compound  space group  system  method  remark  result
NaZnBi6  P21/m  -  ML-r2SCAN+rVV10  -  predicted band gap E<sub>g</sub> 0.0 eV
Zr3Co2  P63/mmc  -  ML-PBEsol  -  predicted band gap E<sub>g</sub> 0.0 eV
zinc tin arsenide (ZnSnAs<sub>2</sub>)  I-42d  (102) facet  ML-r2SCAN  -  E<sub>surf</sub> 0.7 J/m^2
R-3 La4Ti3O12(10-14) on R-3 CaMnF6(10-11)  -  -  ML-r2SCAN+rVV10 with HSE06 band edges  -  valence band lineup (La<sub>4</sub>Ti<sub>3</sub>O<sub>12</sub> measured from CaMnF<sub>6</sub>) 3.0 eV
sodium perchlorate (NaClO<sub>4</sub>)  Pmn2<sub>1</sub>  -  ML-HSE06  -  formation enthalpy -0.6 eV/atom
interface of In<sub>0.1875</sub>Al<sub>0.8125</sub>As<sub>0.3125</sub>P<sub>0.5</sub>Sb<sub>0.1875</sub> with GaAs grown on InP(001)  -  -  ML-HSE06 with spin–orbit coupling  this method failed a lab check  valence band lineup (In<sub>0.1875</sub>Al<sub>0.8125</sub>As<sub>0.3125</sub>P<sub>0.5</sub>Sb<sub>0.1875</sub> measured from GaAs) -0.4 eV
amorphous As28Ge14Ga7Te51  -  -  ML-r2SCAN+D3  a learned potential made the glass  per-atom formation energy 0.0 eV/atom
silicon diselenide (SiSe<sub>2</sub>)  P2<sub>1</sub>/c  substitutional boron impurity at the silicon site (BSi)  ML-HSE06  further charges may be stable  charge-state transition level (0/+) referenced to the VBM 0.5 eV